Surrogate-model predictions

Task: estimate the ML-estimated HSE06 hybrid DFT result for Ti on Zr's site next to interstitial N in monoclinic ZrO2 (P21/c).
Answer: E$_{bind}$ (Fermi energy at mid-gap, positive if bound) 0.41 eV

Q: What does ML-r2SCAN meta-GGA give for vacancy-assisted diffusion of substitutional manganese on indium sites in bixbyite In$_{2}$O$_{3}$ (q = +1)?
A: The migration barrier is 2.85 eV.

Q: What does estimated HSE06 hybrid DFT give for the Hf$_\text{Al}$–As$_\text{N}$ center in wurtzite AlN (P6$_{3}$mc)?
A: The E$_{bind}$ ((As$_\text{N}$-Hf$_\text{Al}$)′ formed from As$_\text{N}^{×}$ + Hf$_\text{Al}$′, positive if bound) is 0.75 eV.

Q: What does ML-predicted HSE06 hybrid DFT give for Re migration by the interstitial mechanism in Ge (Fd-3m) (diamond-cubic, charge +1)?
A: The migration barrier is 1.15 eV.

Task: estimate the ML-estimated r2SCAN meta-GGA result for vacancy-assisted diffusion of substitutional titanium on silicon sites in diamond-cubic Si (q = 0).
Answer: migration barrier 1.8 eV

Task: estimate the ML-HSE06 hybrid DFT result for F on S's site next to Ge on Mo's site in 2H-MoS2 (P63/mmc).
Answer: E$_{bind}$ ((F$_\text{S}$-Ge$_\text{Mo}$)′′ formed from F$_\text{S}^{×}$ + Ge$_\text{Mo}$′′, positive if bound) 0.67 eV

Q: What does ML-HSE06 hybrid DFT give for the Ti$_\text{Zn}$–Sn$_\text{Zn}$ center in zincite (ZnO)?
A: The E$_{bind}$ ((Sn$_\text{Zn}$-Ti$_\text{Zn}$)$^{••}$ formed from Sn$_\text{Zn}^{•}$ + Ti$_\text{Zn}^{•}$, positive if bound) is 0.05 eV.

Task: estimate the ML-estimated r2SCAN meta-GGA result for vacancy-assisted diffusion of substitutional fluorine on arsenic sites in ordered zinc-blende In$_{0.5}$Ga$_{0.5}$As (q = -1).
Answer: migration barrier 2.37 eV

Q: What does estimated HSE06 hybrid DFT give for the Cu$_\text{i}$–Sn$_\text{W}$ center in 2H-WSe$_{2}$?
A: The E$_{bind}$ ((Sn$_\text{W}$-Cu$_\text{i}$)$^{×}$ formed from Sn$_\text{W}$′ + Cu$_\text{i}^{•}$, positive if bound) is 0.47 eV.

Q: What does ML-predicted HSE06 hybrid DFT give for the Hf$_\text{Zr}$–As$_\text{Zr}$ center in ZrSiO$_{4}$ (I4$_{1}$/amd)?
A: The E$_{bind}$ ((As$_\text{Zr}$-Hf$_\text{Zr}$)′ formed from As$_\text{Zr}$′ + Hf$_\text{Zr}^{×}$, positive if bound) is 0.11 eV.

Q: What does ML-estimated HSE06 hybrid DFT give for interstitial vanadium diffusion in β-Ga$_{2}$O$_{3}$ (q = +2)?
A: The migration barrier is 0.98 eV.

Task: estimate the ML-r2SCAN meta-GGA result for vacancy-assisted diffusion of substitutional carbon on arsenic sites in zinc-blende AlAs (q = -2).
Answer: migration barrier 2.56 eV

Q: What does ML-estimated HSE06 hybrid DFT give for the F$_\text{O}$–Ca$_\text{Be}$ center in wurtzite BeO (P6$_{3}$mc)?
A: The E$_{bind}$ ((Ca$_\text{Be}$-F$_\text{O}$)′ formed from Ca$_\text{Be}^{×}$ + F$_\text{O}$′, positive if bound) is 1.84 eV.

Task: estimate the estimated HSE06 hybrid DFT result for B on N's site next to Zr on B's site in h-BN (P63/mmc).
Answer: E$_{bind}$ ((B$_\text{N}$-Zr$_\text{B}$)$^{•}$ formed from B$_\text{N}^{×}$ + Zr$_\text{B}^{•}$, positive if bound) 0.86 eV

Task: estimate the ML-predicted HSE06 hybrid DFT result for the Zr$_\text{Al}$–K$_\text{Al}$ center in alpha-Al$_{2}$O$_{3}$ (R$\bar{3}$c).
Answer: E$_{bind}$ ((K$_\text{Al}$-Zr$_\text{Al}$)$^{×}$ formed from K$_\text{Al}$′ + Zr$_\text{Al}^{•}$, positive if bound) 0.98 eV

Q: What does ML-HSE06 hybrid DFT give for the Fe$_\text{La}$–Al$_\text{La}$ center in hexagonal La$_{2}$O$_{3}$?
A: The E$_{bind}$ ((Al$_\text{La}$-Fe$_\text{La}$)$^{•}$ formed from Al$_\text{La}^{×}$ + Fe$_\text{La}^{•}$, positive if bound) is 0.28 eV.

Q: What does surrogate HSE06 hybrid DFT give for the O$_\text{i}$–Ta$_\text{Si}$ center in β-Si$_{3}$N$_{4}$?
A: The E$_{bind}$ ((Ta$_\text{Si}$-O$_\text{i}$)$^{•}$ formed from Ta$_\text{Si}^{•}$ + O$_\text{i}^{×}$, positive if bound) is 0.76 eV.

Q: What does ML-estimated HSE06 hybrid DFT give for the V$_\text{O}$–Na$_\text{Si}$ center in sinoite (Si$_{2}$N$_{2}$O)?
A: The E$_{bind}$ ((Na$_\text{Si}$-V$_\text{O}$)′′ formed from Na$_\text{Si}$′′ + V$_\text{O}^{×}$, positive if bound) is 2.75 eV.

Q: What does surrogate r2SCAN meta-GGA give for K migration by the interstitial mechanism in SnO (P4/nmm) (tetragonal, charge +1)?
A: The migration barrier is 0.61 eV.

Task: estimate the ML-predicted HSE06 hybrid DFT result for the Li$_\text{i}$–Sr$_\text{Sn}$ center in rutile SnO$_{2}$ (P4$_{2}$/mnm).
Answer: E$_{bind}$ ((Sr$_\text{Sn}$-Li$_\text{i}$)$^{×}$ formed from Sr$_\text{Sn}$′ + Li$_\text{i}^{•}$, positive if bound) 0.81 eV

Task: estimate the ML-r2SCAN meta-GGA result for vacancy-assisted diffusion of substitutional gold on titanium sites in rock-salt TiC.
Answer: migration barrier 5.08 eV

Task: estimate the ML-HSE06 hybrid DFT result for the Si$_\text{C}$–Mg$_\text{Si}$ center in 4H-SiC.
Answer: E$_{bind}$ (neutral defects, positive if bound) 1.42 eV

Task: estimate the ML-estimated HSE06 hybrid DFT result for vacancy-assisted diffusion of substitutional tungsten on gallium sites in zinc-blende GaAs (q = -2).
Answer: migration barrier 2.32 eV

Task: estimate the ML-estimated HSE06 hybrid DFT result for the Hf$_\text{Zn}$–C$_\text{Se}$ center in sphalerite ZnSe.
Answer: E$_{bind}$ ((C$_\text{Se}$-Hf$_\text{Zn}$)$^{×}$ formed from C$_\text{Se}$′′ + Hf$_\text{Zn}^{••}$, positive if bound) 2.08 eV

Task: estimate the ML-predicted HSE06 hybrid DFT result for Re on Ga's site next to interstitial Co in wurtzite GaN (P63mc).
Answer: E$_{bind}$ (Fermi energy at mid-gap, positive if bound) -0.11 eV

Task: estimate the ML-HSE06 hybrid DFT result for Si on Sb's site next to interstitial Co in zinc-blende GaSb (F-43m).
Answer: E$_{bind}$ ((Si$_\text{Sb}$-Co$_\text{i}$)$^{×}$ formed from Si$_\text{Sb}$′ + Co$_\text{i}^{•}$, positive if bound) 0.39 eV

Task: estimate the ML-predicted HSE06 hybrid DFT result for the N$_\text{i}$–Sc$_\text{Hf}$ center in monoclinic HfO$_{2}$ (remark: shallow levels aren't counted).
Answer: (0/2-) charge transition level below the CBM 2.79 eV

Task: estimate the ML-HSE06 hybrid DFT result for the Mg$_\text{Ge}$–B$_\text{Ge}$ center in quartz-type GeO$_{2}$.
Answer: E$_{bind}$ (Fermi energy at the conduction band edge, positive if bound) -1.24 eV

Task: estimate the ML-estimated HSE06 hybrid DFT result for the Sc$_\text{In}$–F$_\text{P}$ center in zinc-blende InP.
Answer: E$_{bind}$ ((F$_\text{P}$-Sc$_\text{In}$)$^{••}$ formed from F$_\text{P}^{••}$ + Sc$_\text{In}^{×}$, positive if bound) 0.39 eV

Task: estimate the ML-estimated r2SCAN meta-GGA result for interstitial arsenic (As$_\text{i}$) diffusion in rhombohedral LiTaO$_{3}$ (q = +1).
Answer: migration barrier 1 eV

Task: estimate the ML-estimated HSE06 hybrid DFT result for the P$_\text{O}$–Ga$_\text{Si}$ center in alpha-quartz SiO$_{2}$ (P3$_{2}$21).
Answer: E$_{bind}$ (neutral defects, positive if bound) 3.59 eV

Q: What does ML-predicted HSE06 hybrid DFT give for the Zr$_\text{W}$–Na$_\text{W}$ center in 2H-WS$_{2}$ (P6$_{3}$/mmc) (remark: shallow levels aren't counted)?
A: The (0/-) charge transition level above the VBM is 0.13 eV.